Surrogate-model predictions for real and hypothetical materials (not simulated directly).

Crystal & Space group & Method & Remark & Result \\
\hline
Er6Mo3Bi2 & P-3m1 & ML-r2SCAN meta-GGA & - & electrical resistivity at 300 K 109 uOhm cm \\
film of CuPd(110) on C-terminated WC(0001) & - & ML-r2SCAN+rVV10 & this method failed a lab check & work of separation 4.6 J/m2 \\